1. a-As19Te17Se64: ML-r2SCAN with HSE06's shift (remark: a learned potential made the glass; this method failed a lab check) estimated Tauc gap 1.13 eV
2. HfAg2BaS4 (No. 23): ML-DFT (r2SCAN) electronic permittivity 6.05
3. La12Mg4Sn5MoO36 (P21/c), Mg on Sn's site, in the growth that favours it most: ML-r2SCAN with HSE06 band edges (remark: further charges may be stable) formation energy with Fermi level in mid gap 0.43 eV
4. Pd4Ca2P3 (No. 119): ML-DFT (r2SCAN) estimated band gap 0.00 eV
5. a-ZrO2/AgSi interface: ML-DFT (r2SCAN) (remark: a learned potential made the glass; this method failed a lab check) effective work function 4.00 eV
6. Cu2F5 (No. 2), Va_F (q = 0), fluorine chemical potential at its upper limit: ML-DFT (r2SCAN) formation energy 2.13 eV
7. amorphous 54Sc2O3·42Ga2O3·4La2O3: an ML model of a learned potential density 4.22 g/cm³
8. a-Ge50Sb25Te25: ML-DFT (r2SCAN) (remark: a learned potential made the glass) static dielectric constant 32.0
9. Pt3Sn(111)/baddeleyite-structured ZrO2(111) stack: ML-r2SCAN+rVV10 (remark: this method failed a lab check) work of separation 0.99 J/m²
10. CdSiN2 (I-42d): ML-r2SCAN+rVV10 estimated band gap 2.17 eV
11. Ga8N7P (No. 216), N_i, in the growth limit that most favours this defect: ML-r2SCAN with HSE06 band edges (remark: further charges may be stable) formation energy with Fermi level in mid gap 4.98 eV
12. Zr2HfN2 (P4/nmm): ML-DFT (r2SCAN) bulk modulus 210 GPa
13. CuAu(101) (P4/mmm)/La2O2S(0001) (P-3m1) interface: ML-r2SCAN+rVV10 (remark: this method failed a lab check) work of separation 0.96 J/m²
14. a-Al2O3/largely disordered AlHf interface: ML-DFT (r2SCAN) (remark: a learned potential made the glass) unrelaxed work of separation 2.97 J/m²
15. HgCaCs2F6 (No. 225): ML-DFT (r2SCAN) hole mass 3.08 m_e
16. V2Ca3O8 (No. 15): ML-r2SCAN0 static dielectric constant 11.5